Neural-network predictions for real and hypothetical materials (not first-principles results).

Calculations on Cs₁₄Cu₃₀Au₁₅ [P4/mmm] with ML-r2SCAN yield an estimated E_g of 0.00 eV.
With ML-r2SCAN, we obtain for Sr₆Ga₁₁Si₂Ge₆ [C2/c] an estimated E_g of 0.00 eV.